Estimates, from a fitted model

ML-estimated thermal conductivity [W/(m K)]:
K0.74Ag0.26InSe2 0.73
Mo0.99Ta0.01 [#227] 138
NbAsO4 2.01
Na0.9Ag0.1Br 0.95
In0.3Sc1.7O3 6.6
Si3N3.66Br0.05O0.22 29.3
SrBiSb 7.3
LaZrI3Br4 0.59
Mo3Sb 20.1
SrFSnBiS3 0.73
TiCoO 6.9
GaTiSe3 1.75
Zn0.88Be0.12Se 4.91
Ca1.004Mg0.982Fe0.011Mn0.0029Ru0.0001C2O6 5.7
Sr3GeBiI5 0.384
KAg5Te3 0.210